# Neural-network predictions for real and hypothetical materials

Ga6 O15 Pb5 Tl2 (#44) by ML-r²SCAN+U and PBEsol+U -> clamped-ion dielectric permittivity ε(∞) 4.99